Rough figures, taken from calculations and perturbed at random.

Note that the approximate DFT (r2SCAN) segregation energy at the most favorable site for Mn in Al at 900 K is about 0.08 eV.
The approximate DFT (r2SCAN) result for the segregation energy at the most favorable site of Tl in Ru at 450 K is -1.60 eV.
The segregation energy at the most favorable site that approximate DFT (r2SCAN) assigns to the Pt host with C solute at T = 700 K is about -0.99 eV.
This section concerns the Au host with Nb solute at T = 500 K, whose segregation energy at the most favorable site in approximate DFT (r2SCAN) is about -0.16 eV.
Here the segregation energy at the most favorable site for the Mo host with Bi solute at T = 450 K is given by approximate DFT (r2SCAN) as -1.90 eV.
With exchange and correlation described by approximate DFT (r2SCAN), the segregation energy at the most favorable site for the Cu host with As solute at T = 800 K is about -0.64 eV.
The approximate DFT (r2SCAN) functional places the segregation energy at the most favorable site for the Rh host with Ag solute at T = 800 K at about -0.89 eV.
The value we adopt for the approximate DFT (r2SCAN) segregation energy at the most favorable site of the Pt host with F solute at T = 600 K is -0.66 eV.
Approximate DFT (r2SCAN) | the W host with Cr solute at T = 500 K | segregation energy at the most favorable site | -0.71 eV
If you need the segregation energy at the most favorable site for the Co host with Ag solute at T = 900 K, approximate DFT (r2SCAN) gives about -1.26 eV.
Next is La in Ag at 500 K, where approximate DFT (r2SCAN) puts the segregation energy at the most favorable site at -0.72 eV.
System: the Ag host with S solute at T = 500 K; functional: approximate DFT (r2SCAN); segregation energy at the most favorable site: -0.79 eV.
The segregation energy at the most favorable site obtained with approximate DFT (r2SCAN) for the Ti host with Pb solute at T = 600 K is about -0.63 eV.
The approximate DFT (r2SCAN) data give the segregation energy at the most favorable site for the Al host with Cd solute at T = 500 K as -0.4 eV.
For reference, the approximate DFT (r2SCAN) segregation energy at the most favorable site for K in Ni at 750 K is about -1.64 eV.
Note on the Pt host with As solute at T = 700 K: segregation energy at the most favorable site with approximate DFT (r2SCAN) is -1.46 eV.
The segregation energy at the most favorable site that approximate DFT (r2SCAN) assigns to the Mo host with Ta solute at T = 650 K is -0.3 eV.
With the approximate DFT (r2SCAN) functional, the segregation energy at the most favorable site for the Ti host with Sr solute at T = 850 K works out to -0.57 eV.
